Machine-learning estimates, not calculations

* monoclinic HfO2 (P21/c), Nb on Hf's site next to Ti on Hf's site: estimated HSE06 pairing energy (positive means attraction) for neutral defects 0.35 eV